C5H4I2N2O (Pna21) by ML-r2SCAN+rVV10 → conduction-band effective mass 4.4 mₑ
AgUO3 (Pna2_1) by ML-r2SCAN+rVV10 → conduction-band effective mass 5.2 mₑ
K2Rb3Pr5Cd5Te15 (R3) by ML-r2SCAN+rVV10 → conduction-band effective mass 0.62 mₑ
Cd2Ag4Ge2TeSe7 (P-1) by ML-r2SCAN → conduction-band effective mass 0.109 mₑ
CaMgRh2O5 (P2/m) by ML-r2SCAN → conduction-band effective mass 1.09 mₑ
LiCa2NaN2 (P4_2/mnm) by ML-r2SCAN → conduction-band effective mass 0.32 mₑ
La7AlVS13 (Pm-3m) by ML-r2SCAN+rVV10, without spin-orbit coupling, over all directions → conduction-band effective mass 0.97 mₑ
ScBeTl3PtCS3 (P-1) by ML-r2SCAN+rVV10 → conduction-band effective mass 0.38 mₑ
Co2Cu3Ge5O15 (Pmmn) by ML-r2SCAN+U → conduction-band effective mass 5.6 mₑ
ZrBiAlO6 (P-31c) by ML-r2SCAN → conduction-band effective mass 0.57 mₑ
CaSiN2 (Cmce) by ML-r2SCAN → conduction-band effective mass 1.08 mₑ
Rb4PoSe (P4/mmm) by ML-r2SCAN+rVV10 → conduction-band effective mass 0.31 mₑ
Ba3ScBi3 (C2/m) by ML-r2SCAN → conduction-band effective mass 1.40 mₑ
Rb2Zn2Se2S (P6_3/mmc) by ML-r2SCAN+rVV10 → conduction-band effective mass 0.224 mₑ
C14H15NO2 (R3m) by ML-r2SCAN+rVV10 → conduction-band effective mass 5.8 mₑ
K2NaAmCl6 (C2/m) by ML-r2SCAN+rVV10 → conduction-band effective mass 17.3 mₑ
CsAlN (C2/m) by ML-r2SCAN+rVV10 → conduction-band effective mass 0.60 mₑ
La8ScMn3VCo3O24 (P21/c) by ML-r2SCAN+U → conduction-band effective mass 3.2 mₑ
CuScZrS4 (Imma) by ML-HSE06 → conduction-band effective mass 0.33 mₑ
Rb2Na3GaS4 (P2_1) by ML-r2SCAN → conduction-band effective mass 0.34 mₑ
CuDyGaB2O7 (Cmm2) by ML-r2SCAN → conduction-band effective mass 7.8 mₑ
CsHg2Cl5 (P2_1/m) by ML-r2SCAN+rVV10 → conduction-band effective mass 0.57 mₑ
LuBiO2Cl2 (P4mm) by ML-r2SCAN → conduction-band effective mass 0.40 mₑ
Cs4RuO4 (C2/m) by ML-r2SCAN+rVV10 → conduction-band effective mass 13.4 mₑ